Machine-learning estimates, not calculations

ML-estimated r2SCAN+rVV10 predicts that a film of RuAl (110) (Pm-3m) on SiC (110) (F-43m) (remark: this method failed a lab check: work of separation) has a work of separation of 4.26 J m⁻².
ML-estimated r2SCAN+rVV10 predicts that a film of MoO2 (100) (P21/c) on TiIr3 (111) (Pm-3m) has a work of separation of 2.84 J m⁻².
ML-estimated r2SCAN+rVV10 gives a film of Ni3C (01-12) (R-3c) on CaMg2N2 (10-11) (P-3m1) (remark: this method failed a lab check: work of separation) a work of separation of 2.48 J m⁻².
ML-estimated r2SCAN+rVV10 predicts that a film of YGa2 (0001) (P6/mmm) on BiI3 (01-12) (R-3) (remark: this method failed a lab check: work of separation) has a work of separation of 2.51 J m⁻².
ML-estimated r2SCAN+rVV10 predicts that a film of Rh2P (111) (Fm-3m) on YB12 (111) (Fm-3m) has a work of separation of 3.37 J m⁻².
ML-estimated r2SCAN+rVV10 gives Cd (0001) on a WSi-ended W5Si3-structured W5Si3 (110) substrate (remark: this method has passed no lab check, and failed one on pairs that react) a work of separation of 2.34 J m⁻².
ML-estimated r2SCAN+rVV10 predicts that a film of NbP (001) (I41md) on MoTe2 (001) (P21/m) has a work of separation of 1.98 J m⁻².
ML-estimated r2SCAN+rVV10 gives Pmc21 AlGaN2(010) [wurtzite (10-10)] on I-42d CuAlTe2(103) a work of separation of 0.98 J m⁻².